Approximate values from a learned model for materials that may not exist (not first-principles results):

We ran ML-r2SCAN on largely disordered Al3Tl on amorphous HfO2 (remark: a learned potential made the glass) and found that its unrelaxed Wad is 1.7 J m-2.
When crystalline TaWN2 on amorphous HfO2 with 4.5 O/nm² between them is calculated with ML-r2SCAN (remark: a learned potential made the glass), the unrelaxed Wad is 4.4 J m-2.
We ran ML-r2SCAN on Nb3Hf/amorphous ZrO2 (remark: a learned potential made the glass) and found that its unrelaxed Wad is 3.7 J m-2.
We ran ML-r2SCAN on Bi3Fe/amorphous HfSiO4 (remark: a learned potential made the glass) and found that its unrelaxed Wad is 0.1 J m-2.
When crystalline Ti3ScN4/amorphous Al2O3 is calculated with ML-r2SCAN (remark: a learned potential made the glass), the unrelaxed Wad is 1.2 J m-2.
When largely disordered Ca3Al/amorphous Al2O3 is calculated with ML-r2SCAN (remark: a learned potential made the glass), the unrelaxed Wad is 3.3 J m-2.
When Zr3Rh/amorphous Al2O3 is calculated with ML-r2SCAN (remark: a learned potential made the glass), the unrelaxed Wad is 3.4 J m-2.
We ran ML-r2SCAN on Ta3Ca/amorphous SiO2 (remark: a learned potential made the glass) and found that its unrelaxed Wad is 2.4 J m-2.
When largely disordered Ta3Al/amorphous SiO2 is calculated with ML-r2SCAN (remark: a learned potential made the glass), the unrelaxed Wad is 2.5 J m-2.
We ran ML-r2SCAN on PdW/amorphous HfSiO4 (remark: a learned potential made the glass) and found that its unrelaxed Wad is 0.8 J m-2.
When TaSi3/amorphous HfO2 is calculated with ML-r2SCAN (remark: a learned potential made the glass), the unrelaxed Wad is 1.8 J m-2.
When largely disordered AlTl/amorphous ZrO2 is calculated with ML-r2SCAN (remark: a learned potential made the glass), the unrelaxed Wad is 1.5 J m-2.
We ran ML-r2SCAN on W3Sb/amorphous HfO2 (remark: a learned potential made the glass) and found that its unrelaxed Wad is 0.5 J m-2.
We ran ML-r2SCAN on crystalline BeCr/amorphous Al2O3 (remark: a learned potential made the glass) and found that its unrelaxed Wad is 2.6 J m-2.
We ran ML-r2SCAN on crystalline Al3ScN4/amorphous HfSiO4 (remark: a learned potential made the glass) and found that its unrelaxed Wad is 1.9 J m-2.
When crystalline Mo3W on amorphous Al2O3 is calculated with ML-r2SCAN (remark: a learned potential made the glass), the unrelaxed Wad is 2.1 J m-2.
When crystalline TiZrC2/amorphous HfSiO4 is calculated with ML-r2SCAN (remark: a learned potential made the glass), the unrelaxed Wad is 1.2 J m-2.
When crystalline Ta3HfC4/amorphous HfO2, interfacial oxygen 7 nm⁻² is calculated with ML-r2SCAN (remark: a learned potential made the glass), the unrelaxed Wad is 2.6 J m-2.
When crystalline MoW/amorphous HfO2 is calculated with ML-r2SCAN (remark: a learned potential made the glass), the unrelaxed Wad is 2.6 J m-2.
When crystalline Ru3Ti on amorphous SiO2 is calculated with ML-r2SCAN (remark: a learned potential made the glass), the unrelaxed Wad is 1.8 J m-2.
We ran ML-r2SCAN on Be3Nb/amorphous ZrO2 (remark: a learned potential made the glass) and found that its unrelaxed Wad is 3.4 J m-2.
We ran ML-r2SCAN on Pt3Ru/amorphous ZrO2, interfacial oxygen 7 nm⁻² (remark: a learned potential made the glass) and found that its unrelaxed Wad is 2.1 J m-2.
We ran ML-r2SCAN on largely disordered La/amorphous Al2O3 (remark: a learned potential made the glass) and found that its unrelaxed Wad is 3.7 J m-2.
When Co on amorphous SiO2 is calculated with ML-r2SCAN (remark: a learned potential made the glass), the unrelaxed Wad is 1.0 J m-2.